Estimates for ideal, clean interfaces

HfTe5(010) [Cmcm] on Ni2B(101) [I4/mcm] | ML-predicted r2SCAN+rVV10 | W_sep: 1.09 J/m^2
GaAs(100) [F-43m] on PrOCl(001) [P4/nmm] | ML-predicted r2SCAN+rVV10 | W_sep: 0.55 J/m^2
Rh(100) [Fm-3m] on Cu2SiSe3(010) [Cc] | ML-predicted r2SCAN+rVV10 (remark: this method failed a lab check: work of separation) | W_sep: 3.05 J/m^2
La2TiO5(001) [Pnma] on Mg2Si(111) [Fm-3m] | ML-predicted r2SCAN+rVV10 | W_sep: 1.43 J/m^2
Zr(10-10) [P63/mmc] on NiSi(011) [Pnma] | ML-predicted r2SCAN+rVV10 | W_sep: 5.07 J/m^2
TmTl(110) [Pm-3m] on CoSi2(111) [Fm-3m] | ML-predicted r2SCAN+rVV10 | W_sep: 2.56 J/m^2
NiSb(10-10) [P63/mmc] on BN(100) [F-43m] | ML-predicted r2SCAN+rVV10 (remark: this method failed a lab check: work of separation) | W_sep: 0.8 J/m^2
BaNb4O6(100) [P4/mmm] on RbI(100) [Fm-3m] | ML-predicted r2SCAN+rVV10 (remark: this method failed a lab check: work of separation) | W_sep: 0.44 J/m^2